Estimated by a model fitted to DFT

NaYS2(10-14)/SrS2(100) by estimated r2SCAN+rVV10 => interface separation energy 0.65 J/m^2